Rough figures, taken from calculations and perturbed at random.

System: BiOCl on LaOCl (remark: this method failed a lab check: barrier for holes); functional: approximate r²SCAN+rVV10 with HSE06 band edges; hole barrier from the lower sheet into the upper: 0.14 eV.
According to approximate r²SCAN+rVV10 with HSE06 band edges, the hole barrier from the lower sheet into the upper for 1L-tungsten diselenide/1L-zirconium triselenide (remark: this method failed a lab check: barrier for holes) equals -0.48 eV.
As for 1L-molybdenum disulfide/1L-W0.75Mo0.25S2 (remark: this method failed a lab check: barrier for holes), the hole barrier from the lower sheet into the upper with approximate r²SCAN+rVV10 with HSE06 band edges comes out at about 0.12 eV.
The approximate r²SCAN+rVV10 with HSE06 band edges number for the hole barrier from the lower sheet into the upper of 1L-bismuth oxychloride/1L-PbFI (remark: this method failed a lab check: barrier for holes) is about 1.07 eV.
